Estimated by a model fitted to DFT

[ML-r²SCAN] BN [F-43m], I migration by the interstitial mechanism, zinc-blende, charge +1: migration barrier = 2.94 eV
[ML-predicted HSE06] 2H-MoS2 [P63/mmc], C on S's site next to Hf on Mo's site: binding energy (positive if they attract) (C_S(0) + Hf_Mo(0) → C_S–Hf_Mo(0)) = 0.6 eV
[ML-predicted r²SCAN] silicon [Fd-3m, No. 227], silicon-vacancy-assisted migration of silicon-site chromium, diamond-cubic, +1 charge state: migration barrier = 1.5 eV
[ML-predicted HSE06] antiferrodistortive strontium titanate, defect pair of the chromium interstitial and a scandium atom occupying a titanium lattice site: binding energy (positive if they attract) (Sc_Ti(-1) + Cr_i(+3) + h⁺ → Sc_Ti–Cr_i(+3)) = 0.3 eV
[ML-predicted HSE06] quartz-type germanium dioxide, defect pair of a sulfur atom occupying an oxygen lattice site and an arsenic atom occupying a germanium lattice site: binding energy (positive if they attract) (between neutral defects) = 0.92 eV
[ML-estimated HSE06] bixbyite indium oxide [Ia-3, No. 206], defect pair of the hydrogen interstitial and a selenium atom occupying an oxygen lattice site: binding energy (positive if they attract) (between neutral defects) = 0.13 eV
[ML-predicted HSE06] corundum (alumina), defect pair of the iron interstitial and the fluorine interstitial (remark: shallow levels aren't counted): transition level above valence band (+1/0) = 3.72 eV
[ML-HSE06] cubic diamond (carbon), defect pair of substitutional tellurium and substitutional platinum: binding energy (positive if they attract) (Pt_C(-1) + Te_C(+1) → Pt_C–Te_C(0)) = 4.78 eV